Predictions of a model fitted to DFT for known or invented materials (not first-principles results).

At the ML-DFT-r2SCAN level, the (010) surface of RhPt3Si4 in Pm shows a WF of 4.94 eV.

According to ML-DFT-r2SCAN, the (112) surface plane of BaPt$_{2}$Au in I4/mmm, tetragonal has a WF of 3.20 eV.